Surrogate-model predictions

Compound & Space group & System & Theory & Result \\
\hline
m-HfO₂ & - & Ta–Cu defect pair (Ta_Hf–Cuᵢ) & ML-HSE06 hybrid DFT & binding energy (positive if they attract) (Ta_Hf(0) + Cu_i(0) → Ta_Hf–Cu_i(0)) 0.66 eV \\
wurtzite AlN & - & vacancy–Cr defect pair (V_Al–Crᵢ) & ML-predicted HSE06 hybrid DFT & binding energy (positive if they attract) (between neutral defects) 6.94 eV \\
β-Si₃N₄ & P6₃/m, No. 176 & Fe–vacancy defect pair (Fe_Si–V_N) & estimated HSE06 hybrid DFT & binding energy (positive if they attract) (Fe_Si(-2) + v_N(-1) → Fe_Si–v_N(-3)) 0.98 eV \\
4H-SiC & - & Au–vacancy defect pair (Au_C–V_Si) & ML-predicted HSE06 hybrid DFT & binding energy (positive if they attract) (Au_C(0) + v_Si(-1) → Au_C–v_Si(-1)) 4.46 eV \\